A fitted model's guesses for real and hypothetical materials (not calculations):

Compound	Space group	Case	Theory	E$_m$ [eV]
trigonal Zr$_8$C$_3$As$_2$N$_3$	P$\bar{3}$m1, no. 164	interstitial C diffusion, path: the easiest	ML-r2SCAN on a learned potential's paths	1.3
monoclinic La$_3$TaZnO$_7$	P2$_1$/c, no. 14	O vacancy hopping, ion charge: -2, path: the easiest	ML-r2SCAN+U on a learned potential's paths	1.1
cubic NbSc$_3$	Fm$\bar{3}$m, no. 225	Sc vacancy hopping, path: the easiest	ML-r2SCAN on a learned potential's paths	0.4
rhombohedral HgGa$_4$As$_4$Se	R3m, no. 160	interstitial Hg diffusion, ion charge: 2, path: the easiest	ML-r2SCAN on a learned potential's paths	0.4
orthorhombic ZrTiNi$_4$	Pmm2, no. 25	Ni vacancy hopping, path: the easiest	ML-r2SCAN on a learned potential's paths	0.9
orthorhombic CaRuAl	Pnma, no. 62	Al vacancy hopping, path: the easiest	ML-r2SCAN on a learned potential's paths	1.3
CdSe	F-43m	Cd migration by the vacancy mechanism, charge: 2, path: the easiest	ML-r2SCAN+rVV10 on a learned potential's paths	0.9
tetragonal Cd$_6$FeO$_8$	I4/mmm, no. 139	Fe vacancy hopping, ion charge: 2, path: the easiest	ML-HSE06 on a learned potential's paths	1.9
orthorhombic Mg$_6$TiO$_8$	Cmcm, no. 63	Ti vacancy hopping, ion charge: 2, path: the easiest	ML-r2SCAN on a learned potential's paths	2.5
tetragonal CaAl$_2$Se$_4$	I$\bar{4}$, no. 82	Al vacancy hopping, ion charge: 2, path: the easiest	ML-HSE06 on a learned potential's paths	0.8
tetragonal Sc$_3$GaB$_4$P$_8$	I4$_1$/amd, no. 141	interstitial B diffusion, ion charge: 3, path: the easiest	ML-r2SCAN on a learned potential's paths	0.9
HfRhAs	F-43m	Hf migration by the interstitial mechanism, path: the easiest	ML-r2SCAN on a learned potential's paths	2.1
orthorhombic SrGa$_2$O$_4$	Cmcm, no. 63	interstitial O diffusion, ion charge: -2, path: the easiest	ML-HSE06 on a learned potential's paths	0.6
rhombohedral Bi$_2$Se$_3$	R$\bar{3}$m, no. 166	Se vacancy hopping, ion charge: -2, path: the easiest	ML-r2SCAN+rVV10 on a learned potential's paths	1.1
hexagonal Tb$_6$Sc$_2$PdSe$_6$	P6/mmm, no. 191	interstitial Pd diffusion, path: the easiest	ML-r2SCAN on a learned potential's paths	0.8
Mg5In6	P-1	In migration by the vacancy mechanism, path: the easiest	ML-r2SCAN on a learned potential's paths	0.4
Zn2PtO4	Imma	Zn migration by the vacancy mechanism, charge: 2, path: the easiest	ML-r2SCAN on a learned potential's paths	0.3
monoclinic Ge$_2$(PO$_4$)F	C2/c, no. 15	Ge vacancy hopping, ion charge: 2, path: the easiest	ML-r2SCAN on a learned potential's paths	0.9
orthorhombic CaTa$_2$O$_6$	Pnma, no. 62	Ca vacancy hopping, ion charge: 2, path: the easiest	ML-HSE06 on a learned potential's paths	3.2
Ba12CuPd5	C2/m	Ba migration by the vacancy mechanism, path: the easiest	ML-r2SCAN+rVV10 on a learned potential's paths	0.6
tetragonal GaNbWO$_6$	P4$_2$nm, no. 102	Nb vacancy hopping, ion charge: 2, path: the easiest	ML-HSE06 on a learned potential's paths	2.2
rhombohedral LaYAsO	R3m, no. 160	O vacancy hopping, path: the easiest	ML-r2SCAN+rVV10 on a learned potential's paths	2.2
cubic ZnAu	Pm$\bar{3}$m, no. 221	interstitial Au diffusion, path: the easiest	ML-r2SCAN on a learned potential's paths	0.0
hexagonal BaAuAs	P6$_3$/mmc, no. 194	Ba vacancy hopping, path: the easiest	ML-r2SCAN+rVV10 on a learned potential's paths	2.0